YPb3 in contact with CdS (000-1) was studied in ML-r2SCAN with HSE06 band edges (remark: this method failed a lab check), where its p-type SBH equals 2.1 eV. Within ML-r2SCAN with HSE06 band edges, Lu in contact with Si (111), with Cl segregated at the interface (remark: this method failed a lab check) is found to have a p-type SBH of 0.8 eV. PtSn2 on H-terminated diamond(001) was studied in ML-r2SCAN with HSE06 band edges (remark: this method failed a lab check), where its p-type SBH equals 0.4 eV. Within ML-r2SCAN with HSE06 band edges, PdTe on diamond(001) (remark: this method failed a lab check) is found to have a p-type SBH of 1.0 eV. Within ML-r2SCAN with HSE06 band edges, YAu in contact with GaAs (001) (remark: this method failed a lab check) is found to have a p-type SBH of 1.0 eV. Y2Au in contact with 3C-SiC (001) was studied in ML-r2SCAN with HSE06 band edges (remark: this method failed a lab check), where its p-type SBH equals 1.8 eV. Sn in contact with α-Ga2O3 (0001) was studied in ML-r2SCAN with HSE06 band edges (remark: this method failed a lab check), where its p-type SBH equals 3.3 eV. RhO2 in contact with CdS (0001) was studied in ML-r2SCAN with HSE06 band edges (remark: this method failed a lab check), where its p-type SBH equals 1.3 eV. Within ML-r2SCAN with HSE06 band edges, Au3Cu in contact with 3C-SiC (110) (remark: this method failed a lab check) is found to have a p-type SBH of 1.7 eV. Within ML-r2SCAN with HSE06 band edges, VPd2 in contact with Si (001), with Al segregated at the interface (remark: this method failed a lab check) is found to have a p-type SBH of 0.5 eV. AuCu in contact with ZnO (000-1) was studied in ML-r2SCAN with HSE06 band edges (remark: this method failed a lab check), where its p-type SBH equals 1.7 eV. Within ML-r2SCAN with HSE06 band edges, RuZn3 in contact with 4H-SiC (0001) (remark: this method failed a lab check) is found to have a p-type SBH of 1.7 eV. Within ML-r2SCAN with HSE06 band edges, Y3Si5 in contact with AlGaN2 (000-1) (remark: this method failed a lab check) is found to have a p-type SBH of 2.8 eV. Within ML-r2SCAN with HSE06 band edges, V3Pd in contact with Si (110), with Ca segregated at the interface (remark: this method failed a lab check) is found to have a p-type SBH of 0.8 eV. VCoSi in contact with ZnTe (110) was studied in ML-r2SCAN with HSE06 band edges (remark: this method failed a lab check), where its p-type SBH equals 0.9 eV. Within ML-r2SCAN with HSE06 band edges, PdAs2 in contact with Si (111) (remark: this method failed a lab check) is found to have a p-type SBH of 0.5 eV. Sm in contact with AlN (000-1) was studied in ML-r2SCAN with HSE06 band edges (remark: this method failed a lab check; 4f levels left out), where its p-type SBH equals 3.5 eV. Er5Si3 in contact with In2AsP (110) was studied in ML-r2SCAN with HSE06 band edges (remark: this method failed a lab check; 4f levels left out), where its p-type SBH equals 1.0 eV. Within ML-r2SCAN with HSE06 band edges, NbRh3 in contact with AlN (10-10) (remark: this method failed a lab check) is found to have a p-type SBH of 2.7 eV. Within ML-r2SCAN with HSE06 band edges, YIr in contact with SiGe (110) (remark: this method failed a lab check) is found to have a p-type SBH of 0.4 eV. ScCo in contact with GaN (000-1) was studied in ML-r2SCAN with HSE06 band edges (remark: this method failed a lab check), where its p-type SBH equals 2.8 eV. Ta2Si on GaSb(001) was studied in ML-r2SCAN with HSE06 band edges (remark: this method failed a lab check), where its p-type SBH equals 0.1 eV. NbPd3 in contact with InGaAs2 (110) was studied in ML-r2SCAN with HSE06 band edges (remark: this method failed a lab check), where its p-type SBH equals 0.6 eV. Within ML-r2SCAN with HSE06 band edges, Ag3Sn in contact with CdSe (10-10) (remark: this method failed a lab check) is found to have a p-type SBH of 1.4 eV.